These calculated values have been blurred a little, so none is exact.

The value we adopt for the approximate r2SCAN+rVV10 separation work of Ir(001) on KBr(001) (rock salt structure) (remark: this method failed a lab check: a work of adhesion's change between two substrates) is 0.41 J m⁻².
We report the approximate r2SCAN interface segregation energy with respect to a bulk-like site in In0.5Ga0.5P for a substitutional B impurity (Ga or In site) at the In0.5Ga0.5P/GaAs(001) interface (areal density 1.56 × 10¹⁴ cm⁻²) as -0.05 eV.
Question: For MoSeTe/CdI2 bilayer, what is the conduction band offset (MoSeTe relative to CdI2) in approximate r2SCAN+rVV10 with HSE06 band edges? Answer: 0.09 eV.
What does approximate r2SCAN give for the E_mig along [1 -1 0] of F migration by the interstitial mechanism in GeO2 (P42/mnm, rutile, charge +1)? about 1.90 eV.
This section concerns Ge on Ga's site next to S on O's site in β-Ga2O3 (C2/m), whose binding energy of the complex (positive if bound) for neutral pair from neutral constituents in approximate HSE06 is -0.2 eV.
The approximate r2SCAN data give the rigid work of separation for largely disordered Pt3La on a-Al2O3, with 4.5 interfacial O atoms per nm² (remark: a learned potential made the glass) as 3.18 J m⁻².
Applied to a vacant N site in beta-Si3N4, approximate HSE06 gives the (2-/3-) defect level below the bottom of the conduction band as about 0.24 eV.
The value we adopt for the approximate r2SCAN with HSE06 band edges p-type SBH of AuSn/SiGe (001) (remark: this method failed its lab check) is about 0.24 eV.
